Estimates for ideal, clean interfaces

{"formula": "Fd-3m LiGa(111) on P4/nmm TaMoN(001)", "xc": "ML-estimated r²SCAN+rVV10", "work of separation [J/m2]": 1.34}
{"formula": "AlNbO₄(001) grown on CuGaS₂(101)", "xc": "ML-estimated r²SCAN+rVV10", "work of separation [J/m2]": 0.37}
{"formula": "MgPd(111) grown on ZrTe₃(001)", "xc": "ML-estimated r²SCAN+rVV10", "work of separation [J/m2]": 1.35}
{"formula": "Fddd TiGe2(001) on P-3m1 PtSe2(0001)", "xc": "ML-estimated r²SCAN+rVV10", "work of separation [J/m2]": 0.83}
{"formula": "IrO₂(100) grown on Bi(011̄5)", "xc": "ML-estimated r²SCAN+rVV10", "work of separation [J/m2]": 1.48}
{"formula": "R-3m Sb(0001) on Cmcm ZrSi2(010)", "xc": "ML-estimated r²SCAN+rVV10", "work of separation [J/m2]": 1.61}
{"formula": "ScB₂(112̄0) grown on Bi₂TeO₆(010)", "xc": "ML-estimated r²SCAN+rVV10", "remark": "this method failed a lab check: work of separation", "work of separation [J/m2]": 4.15}
{"formula": "LaRh(111) grown on hexagonal NbN(101̄2)", "xc": "ML-estimated r²SCAN+rVV10", "work of separation [J/m2]": 3.44}